Surrogate-model predictions

## P6/mmm TiB2(10-11) on C2/m Ni3Sn4(100)
surrogate r2SCAN+rVV10 results
W_sep: 3.28 J m-2

## cubic AlAs(110)/tetragonal BaTiO3(100) stack
surrogate r2SCAN+rVV10 results
W_sep: 1.04 J m-2

## 4H SiC(11-20)/scheelite-type CaWO4(001) stack
surrogate r2SCAN+rVV10 results
W_sep: 2.22 J m-2

## Pm-3m SrTl(100) on P-6m2 WN(0001)
surrogate r2SCAN+rVV10 results
W_sep: 3.88 J m-2

## Mg(0001) on MgWO4(010) (wolframite structure)
surrogate r2SCAN+rVV10 results
remark: this method failed a lab check: a work of adhesion's change between two substrates
W_sep: 0.61 J m-2

## cubic NbO(100)/3C-Ag(111) stack
surrogate r2SCAN+rVV10 results
W_sep: 2.44 J m-2

## CoAl(110) on RhSi(001) (FeSi structure)
surrogate r2SCAN+rVV10 results
remark: this method has passed no lab check, and failed one on pairs that react
W_sep: 3.45 J m-2

## hexagonal Hf3Al3C5(0001)/hexagonal Ti(10-10) stack
surrogate r2SCAN+rVV10 results
W_sep: 3.53 J m-2